# Surrogate-model predictions for possibly hypothetical materials (not calculations)

[ML-r2SCAN with HSE06 band edges] InP3 on c-BN(110) (remark: this method failed a lab check): barrier height ΦBn = 2.87 eV